{"formula": "film of NbMo on amorphous Al₂O₃", "xc": "ML-DFT-r2SCAN", "remark": "a learned potential made the glass", "unrelaxed work of separation [J/m²]": 2.51}
{"formula": "Y3Mg3Co5Ge", "sg": "Immm", "xc": "ML-DFT-r2SCAN", "formation energy [eV/atom]": -0.15}
{"formula": "LaMgCo", "sg": "P-1", "case": "(001) surface", "xc": "ML-r²SCAN+rVV10", "work function [eV]": 3.11}
{"formula": "La2Ni3 on CdSe(0001)", "xc": "ML-DFT-r2SCAN", "interface energy [J/m²]": -2.10}
{"formula": "AlGeP", "sg": "R3m", "xc": "ML-DFT-r2SCAN", "electronic permittivity by r2SCAN": 10.1}
{"formula": "TiW(111) [bcc (111)] contact to hexagonal MoS₂(0001)", "xc": "ML-r²SCAN+rVV10 with HSE06 band edges", "remark": "this method failed a lab check", "electron barrier [eV]": 0.63}
{"formula": "CaMg₁₁Ag", "sg": "C2/m", "xc": "ML-DFT-r2SCAN", "bulk modulus [GPa]": 39.8}
{"formula": "Ba2CaWO6", "sg": "I4/m", "case": "Nb on W's site, in the growth that favours it most", "xc": "ML-r²SCAN with HSE06 band edges", "remark": "further charges may be stable", "formation energy with Fermi level in mid gap [eV]": 0.19}
{"formula": "CuCaGeO₄", "sg": "Imma", "case": "(100) surface plane", "xc": "an ML model of the study of adsorption in HSE06+D4 (starting from r²SCAN's structures)", "adsorption energy of OH by HSE06+D4 [eV]": 0.81}
{"formula": "KMg₁₂Ga₂Hg₃Rh₂", "sg": "R3̄m", "xc": "ML-DFT-r2SCAN", "resistivity at 300 K [μΩ cm]": 23.7}
{"formula": "amorphous H34Sr59N7 at 2.091 g/cm³", "xc": "ML-r²SCAN+rVV10", "remark": "a learned potential made the glass", "formation energy [eV/atom]": -0.44}
{"formula": "HfGaAs", "sg": "F-43m", "xc": "ML-DFT-r2SCAN", "formation energy [eV/atom]": -0.42}